# Machine-learning estimates for real and hypothetical materials

According to ML-HSE06, KMoH8C7BrO6 in No. 2 has an estimated band gap of 3.11 eV.